Approximate values from a learned model for possibly hypothetical materials:

Task: estimate the ML-DFT (r2SCAN) result for KPrP₄O₁₂ (C2/c).
Answer: electron effective mass 0.55 m_e

Task: estimate the ML-r2SCAN+rVV10 result for MgRhCr (F-43m).
Answer: predicted band gap 0.00 eV

Q: What does ML-DFT (r2SCAN) give for NiAs₂ on top of CdZnTe₂(110)?
A: The interface energy is 0.99 J/m².

Q: What does ML-hybrid DFT (HSE06) give for LaCeS₂F₂ (P4mm)?
A: The electronic permittivity is 4.85.